According to ML-r2SCAN+rVV10, Pmn21 WTe2(001) on Fm-3m Co(111) (remark: this method failed a lab check) has an ideal work of separation (W_sep) of 1.28 J m-2.

According to ML-r2SCAN+rVV10, a-Si:H (51 at.% H, 1.683 g/cc) (remark: a learned potential made the glass) has a ΔEf of 0.14 eV/atom.